Within ML-r2SCAN+rVV10, orthorhombic TlAgTe(001) on top of cubic NaI(100) (remark: this method failed a lab check) is found to have a W<sub>sep</sub> of 0.31 J m-2.
Within ML-DFT (r2SCAN), the (0 0 1) surface plane of Ce<sub>4</sub>GaSi<sub>3</sub>Ge<sub>3</sub> (space group P4/mmm, tetragonal) is found to have an E<sub>surf</sub> of 0.96 J m-2.
CaMnO(SeO<sub>3</sub>) (space group P2<sub>1</sub>/c, monoclinic) was studied in ML-r2SCAN+U, where its enthalpy of formation equals -2.03 eV per atom.
Cu3Nb7Cl19 (space group P63/m) was studied in ML-DFT (r2SCAN), where its ε<sub>∞</sub> (r2SCAN) equals 6.06.
Ni<sub>4</sub>Mn<sub>3</sub>HfO<sub>12</sub> (space group C2/m, monoclinic) was studied in ML-r2SCAN+U and HSE06, where its electronic contribution to the dielectric constant equals 5.92.
The (101) surface of Mg2RuNbO5N (space group P21) was studied in ML-DFT (r2SCAN), where its ionisation energy equals 4.67 eV.
Within ML-HSE06 + spin-orbit coupling, Zn0.6875Mg0.3125S/Al0.9375Ga0.0625As on GaAs(001) (remark: this method failed a lab check) is found to have a barrier height for holes going from Zn<sub>0.6875</sub>Mg<sub>0.3125</sub>S to Al<sub>0.9375</sub>Ga<sub>0.0625</sub>As of -1.35 eV.
Mg on Cr's site in Mg4Zn2Cr3Ag3Se12 (space group I-42m) (in the growth that favours it most) was studied in ML-r2SCAN with HSE06 band edges (remark: further charges may be stable), where its energy of defect formation with the Fermi level at the gap centre equals 0.51 eV.
The neutral O vacancy in CaSn(LaO<sub>3</sub>)<sub>2</sub> (space group R-3, rhombohedral) (O-rich) was studied in ML-DFT (r2SCAN), where its ΔE<sub>f</sub> equals 5.05 eV.
a Ge<sub>0.875</sub>Si<sub>0.125</sub>/AlP<sub>0.5</sub>As<sub>0.5</sub> heterostructure on ZnSe(001) was studied in ML-HSE06 + spin-orbit coupling (remark: this method failed a lab check), where its barrier height for holes going from Si<sub>0.125</sub>Ge<sub>0.875</sub> to AlAs<sub>0.5</sub>P<sub>0.5</sub> equals 1.33 eV.
Within ML-r2SCAN+rVV10, monolayer SnO on Pt(111) is found to have a work per unit area to rigidly separate the interface of 2.43 J m-2.
NaLiOsBr<sub>6</sub> (space group P-31c, trigonal) was studied in ML-r2SCAN+rVV10, where its valence-band hole effective mass equals 4.6 m0.